Estimates for ideal, clean interfaces

Calculations on LaZn(100) (Pm3̄m)/PtSe₂(0001) (P3̄m1) with surrogate r2SCAN+rVV10 yield a work of separation (WoS) of 1.9 J/m².
With surrogate r2SCAN+rVV10, we obtain for NdHg(110) (Pm3̄m)/PtSe₂(0001) (P3̄m1) a work of separation (WoS) of 1.5 J/m².
With surrogate r2SCAN+rVV10, we obtain for I4/mcm Mo5Ge3(100) on P42/mnm SnO2(100) (remark: this method failed a lab check: work of separation) a work of separation (WoS) of 1.8 J/m².
With surrogate r2SCAN+rVV10, we obtain for Fm-3m Al(111) on Fddd RuGa2(001) (remark: this method failed a lab check: work of separation) a work of separation (WoS) of 3.1 J/m².
Calculations on Sr₂Nb₅O₉(001) (P4/mmm)/KI(110) (Fm3̄m) with surrogate r2SCAN+rVV10 (remark: this method failed a lab check: work of separation) yield a work of separation (WoS) of 0.5 J/m².
Calculations on NiGe(011) (Pnma)/CaSe(100) (Fm3̄m) with surrogate r2SCAN+rVV10 (remark: this method failed a lab check: work of separation) yield a work of separation (WoS) of 0.6 J/m².
With surrogate r2SCAN+rVV10, we obtain for Nb(110) (Im3̄m)/ZrB₁₂(110) (Fm3̄m) a work of separation (WoS) of 4.9 J/m².
Calculations on TaRu(101) (P4/mmm)/Pb(100) (Fm3̄m) with surrogate r2SCAN+rVV10 yield a work of separation (WoS) of 2.2 J/m².
With surrogate r2SCAN+rVV10, we obtain for Pnma Sr2Sn(001) on P-3m1 Tm2O2S(0001) a work of separation (WoS) of 1 J/m².
With surrogate r2SCAN+rVV10, we obtain for R-3m PdCoO2(0001) on P63mc MoN(10-11) a work of separation (WoS) of 4.5 J/m².
Calculations on NbIr(100) (P4/mmm)/CsS(011) (Immm) with surrogate r2SCAN+rVV10 (remark: this method failed a lab check: work of separation) yield a work of separation (WoS) of 1.6 J/m².
Calculations on Ca(001) on K-ended KMgF3(001) (cubic perovskite structure) with surrogate r2SCAN+rVV10 (remark: this method failed a lab check: a work of adhesion's change between two substrates) yield an interfacial cleavage energy of 0.2 J/m².
Calculations on PrB₆(111) (Pm3̄m)/ZrSe₂(0001) (P3̄m1) with surrogate r2SCAN+rVV10 (remark: this method failed a lab check: work of separation) yield a work of separation (WoS) of 0.5 J/m².
With surrogate r2SCAN+rVV10, we obtain for Si₃Ge(112) (P4̄m2) [diamond structure (110)]/SrTiO₃(110) (Pm3̄m) a work of separation (WoS) of 1.9 J/m².
With surrogate r2SCAN+rVV10, we obtain for I41md TaAs(103) on Fm-3m LaMg3(110) a work of separation (WoS) of 2.2 J/m².
Calculations on GdSb(100) (Fm3̄m)/SnS₂(0001) (P3̄m1) with surrogate r2SCAN+rVV10 (remark: this method failed a lab check: work of separation) yield a work of separation (WoS) of 1.2 J/m².
Calculations on NiO(100) (Fm3̄m)/Ca₄Sb₂O(001) (I4/mmm) with surrogate r2SCAN+rVV10 yield a work of separation (WoS) of 0.8 J/m².
Calculations on LaNi₂(100) (Fd3̄m)/W(100) (Pm3̄n) with surrogate r2SCAN+rVV10 yield a work of separation (WoS) of 4.6 J/m².
With surrogate r2SCAN+rVV10, we obtain for BaNb₇O₉(001) (P4/mmm)/Pt(111) (Fm3̄m) a work of separation (WoS) of 2.3 J/m².
Calculations on NiWO₄(120) (P2/c)/BaPdS₂(010) (Cmcm) with surrogate r2SCAN+rVV10 yield a work of separation (WoS) of 0.9 J/m².
With surrogate r2SCAN+rVV10, we obtain for an Ag(001)/ScB₂(101̄1) (aluminium diboride structure) stack (remark: this method has passed no lab check, and failed one on pairs that react) an interfacial cleavage energy of 2.2 J/m².
With surrogate r2SCAN+rVV10, we obtain for Ag(100) (Fm3̄m)/RbHoS₂(101̄4) (R3̄m) (remark: this method failed a lab check: work of separation) a work of separation (WoS) of 0.8 J/m².
Calculations on Si(110) (Fd3̄m)/Sb₂Te₃(0001) (R3̄m) with surrogate r2SCAN+rVV10 yield a work of separation (WoS) of 0.7 J/m².
With surrogate r2SCAN+rVV10, we obtain for Cu(110) (Fm3̄m)/TaN(112̄0) (P6̄m2) a work of separation (WoS) of 3.1 J/m².
With surrogate r2SCAN+rVV10, we obtain for Fddd TiSi2(001) on I4mm Pb2ZrTiO6(110) [perovskite (100)] (remark: this method failed a lab check: work of separation) a work of separation (WoS) of 1.6 J/m².
With surrogate r2SCAN+rVV10, we obtain for I4/mcm Ta2B(001) on F-43m CuI(100) (remark: this method failed a lab check: work of separation) a work of separation (WoS) of 2 J/m².
With surrogate r2SCAN+rVV10, we obtain for LaOF(101) (P4/nmm)/Na₂S(111) (Fm3̄m) a work of separation (WoS) of 0.4 J/m².
With surrogate r2SCAN+rVV10, we obtain for P63/mmc Ta2AlC(0001) on P63/mmc NiSb(0001) a work of separation (WoS) of 4.5 J/m².
With surrogate r2SCAN+rVV10, we obtain for MgF₂(101) (P4₂/mnm)/CsICl₂(011̄2) (R3̄m) a work of separation (WoS) of 0.3 J/m².
With surrogate r2SCAN+rVV10, we obtain for Mo₂C(010) (Pbcn)/CaTiO₃(100) (Pnma) (remark: this method failed a lab check: work of separation) a work of separation (WoS) of 2.2 J/m².
Calculations on Ca₃BiN(110) (Pm3̄m)/Cu₃TaTe₄(110) (P4̄3m) with surrogate r2SCAN+rVV10 yield a work of separation (WoS) of 0.9 J/m².
With surrogate r2SCAN+rVV10, we obtain for AgGaS₂(101) (I4̄2d)/Rb₂Te(110) (Fm3̄m) a work of separation (WoS) of 0.6 J/m².